# ML estimates for possibly hypothetical materials

With ML-HSE06, we obtain for the (11-2) surface of La3Mn2O8 (space group C2/m) (from the bulk band edges) a VBM depth below vacuum of 5.6 eV.
With ML-r2SCAN, quasi-harmonic to first order, we obtain for hexagonal GaAgO<sub>2</sub> (space group P6<sub>3</sub>/mmc, no. 194) a direction-averaged linear expansion coefficient α<sub>L</sub>(300 K) computed with the r2SCAN functional of 8 ×10⁻⁶ K⁻¹.
Calculations on orthorhombic Ca<sub>3</sub>Pt<sub>2</sub>Ir<sub>3</sub> (space group Cmcm, no. 63) with ML-PBEsol yield an estimated bandgap of 0.0 eV.
With ML-r2SCAN+rVV10, we obtain for Y2Te4SO (space group C2/c) an estimated bandgap of 0.0 eV.
With ML-HSE06 with spin–orbit coupling, we obtain for Hg0.5Mg0.5Te/Cd0.25Mg0.75Te on CdTe(001) (remark: this method failed a lab check) a conduction band offset of Cd<sub>0.25</sub>Mg<sub>0.75</sub>Te with respect to Hg<sub>0.5</sub>Mg<sub>0.5</sub>Te of 0.9 eV.
Calculations on orthorhombic MnAl<sub>6</sub>Fe<sub>3</sub>I<sub>26</sub>Cl<sub>8</sub> (space group Cmm2, no. 35) with ML-r2SCAN+U+rVV10 yield a CBM effective mass of 14 m0.
With ML-r2SCAN+rVV10 with HSE06 band edges, we obtain for Pm-3m TmIn3(100) on Ia-3 Lu2O3(100) (remark: this method failed a lab check; 4f levels left out) an E<sub>c</sub> − E<sub>F</sub> at the interface of 1.3 eV.
Calculations on HfSnTe3 (space group Pnma) with ML-r2SCAN and r2SCAN+rVV10 yield a static dielectric constant κ of 24.